{"compound": "Ba3MoOSe4", "space_group": "C2/m", "system": "O migration by the interstitial mechanism, path: the easiest", "method": "ML-r2SCAN on a learned potential's paths", "migration barrier [eV]": 0.72}
{"compound": "YMg2Ag9", "space_group": "R-3m", "method": "ML-DFT-r2SCAN", "shear modulus [GPa]": 22.6}